Neural-network predictions for known or invented materials.

NbPd2Pt2 (C2/m, No. 12) by ML-r2SCAN meta-GGA → reflectance (550 nm) 61.2 %
ordered LaPt2Ge0.5Si1.5 (P422, No. 89) by ML-r2SCAN meta-GGA → reflectance (550 nm) 43.7 %